Estimated by a model fitted to DFT

With ML-r²SCAN+rVV10, we obtain for Cmce BaB2Se6(001) on F-43m ZnS(110) a work of separation of 0.3 J/m2. With ML-r²SCAN+rVV10, we obtain for YCo5(10-10) on top of scandium(III) sulfide (001) (remark: this method failed a lab check: work of separation) a work of separation of 2 J/m2. Calculations on tantalum disilicide (10-10) on top of Pm(0001) with ML-r²SCAN+rVV10 yield a work of separation of 3.2 J/m2. Calculations on Cr3C(011) on top of tetrairon nitride (100) with ML-r²SCAN+rVV10 yield a work of separation of 5.5 J/m2. Calculations on P63/mmc Ti(0001) on P63/mmc Al5C3N(0001) with ML-r²SCAN+rVV10 (remark: this method failed a lab check: work of separation) yield a work of separation of 2.1 J/m2. With ML-r²SCAN+rVV10, we obtain for molybdenum trioxide (100) on top of copper tantalum selenide (110) a work of separation of 0.4 J/m2. With ML-r²SCAN+rVV10, we obtain for Nb2AlC(0001) on top of IrGe(011) a work of separation of 4.4 J/m2. Calculations on YZn(110) on top of diplatinum silicide (101) with ML-r²SCAN+rVV10 yield a work of separation of 3.4 J/m2. Calculations on terbium(0001) on top of beryllium selenide (111)A with ML-r²SCAN+rVV10 (remark: this method failed a lab check: work of separation) yield a work of separation of 2.1 J/m2. With ML-r²SCAN+rVV10, we obtain for P-62m TaN(10-10) on Fd-3m C(111) (remark: this method failed a lab check: work of separation) a work of separation of 5 J/m2. Calculations on iridium monosilicide (011) on top of thulium oxysulfide (01-11) with ML-r²SCAN+rVV10 (remark: this method failed a lab check: work of separation) yield a work of separation of 1.5 J/m2. Calculations on C2/m TiO(20-1) on Fm-3m Rh(100) with ML-r²SCAN+rVV10 yield a work of separation of 4.3 J/m2. With ML-r²SCAN+rVV10, we obtain for zirconium ditelluride (0001) on top of palladium diarsenide (110) a work of separation of 0.4 J/m2. With ML-r²SCAN+rVV10, we obtain for scandium monoselenide (100) on top of scandium(III) sulfide (001) (remark: this method failed a lab check: work of separation) a work of separation of 0.8 J/m2. Calculations on MgPd(111) on top of platinum diselenide (0001) with ML-r²SCAN+rVV10 yield a work of separation of 1.3 J/m2. Calculations on zinc selenide (100) on top of NaInS2(10-14) with ML-r²SCAN+rVV10 yield a work of separation of 0.7 J/m2.